Output of a DFT surrogate for known or invented materials (not calculations)

Crystal; Space group; Method; Debye temperature from the mean phonon frequency [K]
DyCsO2; No. 166; ML-r²SCAN; 429